Estimated by a model fitted to DFT

cubic PtAl(100) on hexagonal Re(0001)
functional: estimated r2SCAN+rVV10
work of interfacial separation: 3.8 J/m2

P4/nmm HfSiS(001) on P63/mmc InSe(0001)
functional: estimated r2SCAN+rVV10
remark: this method failed a lab check: work of separation
work of interfacial separation: 0.3 J/m2

P4/mmm TiAlN2(110) [rock salt (100)] on F-43m CdS(110)
functional: estimated r2SCAN+rVV10
remark: this method failed a lab check: work of separation
work of interfacial separation: 0.7 J/m2

cubic BaNbO₃(110) on cubic MgAu(111)
functional: estimated r2SCAN+rVV10
work of interfacial separation: 1.2 J/m2